# Machine-learning estimates for real and hypothetical materials (not first-principles results)

* orthorhombic Pd5Li (space group Cmmm): ML-r2SCAN Re ε_r at 633 nm wavelength -14
* tetragonal HoYSb (space group I4/mmm), neutral Ho vacancy defect (v(Ho)), Ho-rich chemical potentials: ML-r2SCAN+rVV10 defect formation energy (no ionic relaxation) 1.5 eV
* triclinic CaLaPr2Mg2Pb2 (space group P-1): ML-r2SCAN reflectivity (650 nm) 52 %
* monoclinic SbKrF7 (space group P21/c): ML-r2SCAN+rVV10 shifted to the HSE06 gap ideal solar cell efficiency η (thickness L = 0.5 μm, direct absorption) 0 %
* hexagonal MgPdRuO4 (space group P63): ML-r2SCAN+U separation between the lowest conduction band and the next one of the same spin 0.0 eV
* rhombohedral Sc4PdMg2Mn (space group R-3m): ML-r2SCAN reflectance at the local minimum of the reflection spectrum 41 %
* triclinic MgGaAlTeSe3 (space group P1), 300 K: ML-r2SCAN+rVV10 median group velocity of heat-carrying phonons 2.1 km/s
* orthorhombic SrAl2B2O7 (space group Cmcm), 300 K: ML-r2SCAN % of heat-carrying phonon scattering from 4ph processes 16